Estimates, from a fitted model

# ML-estimated refraction index; ML-estimated melting temperature T_m [K]; ML-estimated Debye temperature Θ_D [K]; ML-estimated mean atomic volume [Å³]; ML-estimated thermal conductivity [W/m·K]
TmNb3O9 = 2.28 1855 464 12.15 1.65
Li$_{2}$TbGaSi$_{4}$O$_{12}$ = 1.67 1586 569 11.71 2.75
P$_{0.84}$Ta$_{0.16}$BO$_{4}$ = 1.62 1123 503 11.68 7.9
CsGaPtO$_{4}$ = 1.99 1434 254 17.01 2.65
Ca$_{2}$SeP$_{2}$O$_{9}$ = 1.67 1291 441 12.75 2.47
Ca$_{0.8487}$Mg$_{0.0943}$O = 1.83 2625 645 13.39 10.0
BaSi$_{2}$Fe$_{2}$O$_{8}$ = 1.82 1649 429 13.68 3.50
LiFeH$_{2}$CO$_{5}$ = 1.80 809 478 9.28 3.12
Li0.25K0.75F = 1.37 1025 364 16.37 3.35
hexagonal Sr$_{4}$KSbO$_{7}$ (P6$_{3}$mc, No. 186) = 1.83 2052 395 15.75 1.39
KRu$_{2}$CNO$_{5}$ = 2.16 1091 317 13.94 2.63
ZnGa$_{2}$O$_{3.2}$N$_{0.8}$ = 1.91 1799 467 12.25 8.5
CsTiPO$_{5}$ = 1.87 1406 450 14.70 2.01
TaH8IN4 = 1.88 637 231 12.10 1.61
Zn$_{2}$Sn$_{3}$O$_{8}$ = 1.94 1847 424 12.21 6.1
monoclinic KHo(WO$_{4}$)$_{2}$ = 2.03 1574 316 13.03 2.91
Pb(HO$_{2}$)$_{2}$ = 2.00 624 256 10.90 2.05
Li12MgO14S2Tl2 = 1.71 1045 408 11.26 1.33
Na$_{5}$VGa$_{3}$F$_{19}$ = 1.38 797 352 12.91 2.23
NaPO2 = 1.55 822 392 13.83 3.09
YIn$_{4}$Bi$_{2}$ClO$_{10}$ = 2.22 1563 318 14.51 1.31
Mg$_{5}$NbN$_{5}$ = 2.39 1951 648 12.00 4.25
Y2Te2SeO10 = 1.90 1283 321 14.19 1.51
rhombohedral Ca$_{3}$(AsO$_{4}$)$_{2}$ (R$\bar{3}$m, No. 166) = 1.74 1820 452 12.63 3.18
CoCO$_{2.7}$Te$_{0.3}$ = 1.92 1102 399 11.82 3.58
LiFeF$_{4}$ = 1.55 961 461 11.06 3.87
Nd$_{2}$Fe$_{2}$Ag$_{2}$S$_{7}$ = 3.03 1326 252 21.1 1.10
Sr$_{3}$Al$_{2}$Ge$_{3}$O$_{12}$ = 1.78 1891 569 11.98 4.13
K$_{0.96}$Li$_{0.04}$FeS$_{2}$O$_{8}$ = 1.69 973 394 13.57 3.40
AlI$_{4}$MnF$_{3}$ = 2.03 638 152 28.3 1.14
Ba$_{3}$Nb$_{2}$O$_{18}$P$_{1.6}$V$_{2.4}$ = 1.93 1498 352 14.75 1.72
Ca$_{3}$Tl$_{2}$Se$_{6}$ = 2.81 1134 183 27.4 0.79